README: all listed values are machine-learned estimates of what the stated method would give and should not be cited as calculations or measurements. Some random noise has been added.

Q: What is the ML-r2SCAN interfacial segregation energy for one Te atom in place of a host Si atom at the boundary between Si(001) and a film of Nb (bcc) (remark: an idealized interface)? A: -1.6 eV.
ML-r2SCAN puts the bulk-to-interface segregation energy for Zn on a host lattice site at the interface of Co on Ge(110) (remark: an idealized interface) at -1.5 eV.
The segregation energy (dopant energy at the best interface site minus that inside the semiconductor) that ML-r2SCAN assigns to substitutional Zn on the Si site located at the Si(110)/Al boundary (remark: an idealized interface) is -2.0 eV.
[ML-r2SCAN] The interfacial segregation energy for the Sc_i defect at the buried interface of Ca-covered Si(001) (remark: an idealized interface) is -1.11 eV.
Density functional theory with ML-r2SCAN puts the segregation energy (negative when the best interface site is more stable than a site inside the semiconductor) for interstitial Fe at the interface that Ge(110) forms with ZrSi2 (remark: an idealized interface) at -3.9 eV.
Our ML-r2SCAN estimate of the segregation energy per atom (most stable interface position minus a position inside the semiconductor) for a single H interstitial sitting between the Sc5Si3 film and the Si(111) surface (remark: an idealized interface) is -1.1 eV.
When the Cr_i defect at the interface of Ge(110) with an overlayer of Co (remark: an idealized interface) is treated with ML-r2SCAN, the interface segregation energy (referenced to the dopant inside the semiconductor, negative if the best interface site attracts it) is -3.66 eV.
With ML-r2SCAN, the interfacial segregation energy (energy at the preferred interface site, taking the semiconductor interior as zero) for an interface between PtTe2 and Si(110) containing one B atom in place of a host Si atom (remark: an idealized interface) is -0.40 eV.
Estimated segregation energy (energy change on moving the dopant from inside the semiconductor to its most stable interface site) for P substituting for Si at an interface site in the GdSi2/Si(001) stack (remark: an idealized interface) (ML-r2SCAN): -1.4 eV.
For Hf at an interstitial site at the plane of contact between Rh2Ge and Ge(111) (remark: an idealized interface), ML-r2SCAN gives the interfacial dopant segregation energy as -3.9 eV.
